Surrogate-model predictions

ML-estimated HSE06 run on C (carbon) (Fd-3m), K–Co complex (K_{C}–Coᵢ) (remark: shallow levels aren't counted) finished: transition level above valence band (+1/0) = 1.02 eV
ML-predicted HSE06 run on B4 zinc oxide, Ga–Ge complex (Ga_{Zn}–Ge_{Zn}) finished: binding energy (positive if they attract) (between neutral defects) = -0.02 eV
surrogate HSE06 run on rhombohedral lanthanum aluminate (R-3c), P–vacancy complex (P_{Al}–Va_{Al}) (remark: shallow levels aren't counted) finished: transition level above valence band (+2/-1) = 0.86 eV
surrogate HSE06 run on zincblende gallium antimonide, defect pair of Sb-site Te and the vanadium interstitial finished: binding energy (positive if they attract) (Te_Sb(+1) + vanadium_i(+1) → Te_Sb–vanadium_i(+2)) = -0.1 eV
surrogate HSE06 run on HfZrO4 (Pc), Sc on Hf's site next to Y on Hf's site, an ordered alloy finished: binding energy (positive if they attract) (between neutral defects) = 0.9 eV
estimated HSE06 run on alpha-alumina, Fe–Ga complex (Fe_{Al}–Ga_{O}) (remark: shallow levels aren't counted) finished: transition level above valence band (+3/+2) = 2.12 eV
ML-HSE06 run on GaN (gallium nitride) (P6₃mc), diffusion of interstitial S, wurtzite, q = +2 finished: migration barrier = 1.38 eV
surrogate HSE06 run on monoclinic hafnium oxide (P2₁/c), N–P complex (N_{O}–P_{Hf}) finished: binding energy (positive if they attract) (Fermi level at the host's own trapped hole's level) = 0.74 eV
ML-predicted HSE06 run on CuAu-type InGaAs₂, Al–C complex (Al_{Ga}–Cᵢ), ordered mixed crystal finished: binding energy (positive if they attract) (Al_Ga(0) + C_i(+2) → Al_Ga–C_i(+2)) = 0.21 eV
surrogate HSE06 run on cubic gallium arsenide, Ge–H complex (Ge_{Ga}–Hᵢ) finished: binding energy (positive if they attract) (Ge_Ga(+1) + H_i(-1) → Ge_Ga–H_i(0)) = 0.75 eV
ML-estimated HSE06 run on 2H-aluminum nitride, P–Li complex (P_{Al}–Liᵢ) (remark: shallow levels aren't counted) finished: transition level above valence band (+1/-1) = 4.19 eV
estimated HSE06 run on diamond-cubic germanium (Fd-3m), Be–C complex (Be_{Ge}–C_{Ge}) finished: binding energy (positive if they attract) (Be_Ge(-2) + C_Ge(0) → Be_Ge–C_Ge(-2)) = 0.05 eV
ML-predicted HSE06 run on rutile SnO2 (P42/mnm), Cd on Sn's site next to interstitial Ni finished: binding energy (positive if they attract) (between neutral defects) = 4.94 eV
estimated HSE06 run on cubic indium phosphide (F-43m), O–vacancy complex (O_{P}–Va_{In}) finished: binding energy (positive if they attract) (O_P(+1) + v_In(-1) → O_P–v_In(0)) = 1.54 eV
ML-HSE06 run on HfSiO₄ (hafnium silicate) (I4₁/amd), Be–La complex (Be_{Hf}–La_{Hf}) finished: binding energy (positive if they attract) (Be_Hf(-2) + La_Hf(-1) → Be_Hf–La_Hf(-3)) = -0.19 eV
ML-r2SCAN run on Cu₂O (cuprous oxide) (Pn-3m), diffusion of interstitial Ga, cuprite, q = +3 finished: migration barrier = 0.55 eV
estimated r2SCAN run on BeO (beryllium oxide) (P6₃mc), diffusion of interstitial Cr, wurtzite, q = +3 finished: migration barrier = 2.06 eV
surrogate HSE06 run on BAs (boron arsenide) (F-43m), diffusion of interstitial Zr, zinc-blende, q = +2 finished: migration barrier = 2.48 eV
ML-predicted HSE06 run on alpha-quartz SiO2 (P3221), Be on Si's site next to interstitial Na (remark: shallow levels aren't counted) finished: transition level above valence band (0/-1) = 1.95 eV
surrogate HSE06 run on silicon-I, Cu–N complex (Cuᵢ–Nᵢ) finished: binding energy (positive if they attract) (Fermi level at mid-gap) = 1.19 eV
ML-estimated HSE06 run on zincblende SiGe (F-43m), Mg–Sb complex (Mg_{Ge}–Sb_{Si}), ordered mixed crystal finished: binding energy (positive if they attract) (Mg_Ge(-2) + Sb_Si(+1) → Mg_Ge–Sb_Si(-1)) = 1.07 eV
ML-estimated HSE06 run on bixbyite indium oxide (Ia-3), N–Nb complex (N_{O}–Nb_{In}) finished: binding energy (positive if they attract) (N_O(+4) + Nb_In(+2) → N_O–Nb_In(+6)) = -2.3 eV
estimated HSE06 run on hexagonal La2O3 (P-3m1), N on O's site next to interstitial Co (remark: shallow levels aren't counted) finished: transition level above valence band (+2/+1) = 2.23 eV
ML-HSE06 run on 2H-tungsten diselenide, Lu–Zn complex (Lu_{W}–Zn_{W}) finished: binding energy (positive if they attract) (Fermi level at mid-gap) = 0.43 eV
ML-predicted HSE06 run on ZnSe (zinc selenide) (F-43m), diffusion of interstitial Au, zinc-blende, q = -1 finished: migration barrier = 0.78 eV
surrogate HSE06 run on h-boron nitride (P6₃/mmc), Sc–B complex (Sc_{B}–Bᵢ) finished: binding energy (positive if they attract) (Sc_B(0) + B_i(-1) → Sc_B–B_i(-1)) = 1.95 eV
surrogate HSE06 run on monoclinic zirconia (P2₁/c), Sb–W complex (Sb_{Zr}–W_{Zr}) (remark: shallow levels aren't counted) finished: transition level below conduction band (+3/+2) = 2.37 eV
estimated HSE06 run on zincblende cadmium telluride (F-43m), F–Ti complex (F_{Te}–Ti_{Cd}) finished: binding energy (positive if they attract) (F_Te(+1) + Ti_Cd(+2) → F_Te–Ti_Cd(+3)) = -0.34 eV
ML-HSE06 run on ZrSiO₄ (zirconium silicate) (I4₁/amd), Mg–Y complex (Mg_{Si}–Y_{Zr}) finished: binding energy (positive if they attract) (Mg_Si(+1) + Y_Zr(-1) → Mg_Si–Y_Zr(0)) = 0.61 eV
ML-predicted HSE06 run on anatase titanium dioxide, B–N complex (B_{Ti}–Nᵢ) finished: binding energy (positive if they attract) (B_Ti(-1) + N_i(+2) → B_Ti–N_i(+1)) = 1.74 eV
estimated HSE06 run on beta-gallium oxide (C2/m), Cu–N complex (Cu_{Ga}–Nᵢ) finished: binding energy (positive if they attract) (Cu_Ga(-2) + N_i(-1) → Cu_Ga–N_i(-3)) = -0.46 eV
ML-estimated r2SCAN run on SiC (silicon carbide) (F-43m), diffusion of interstitial Re, 3C, q = +3 finished: migration barrier = 2.65 eV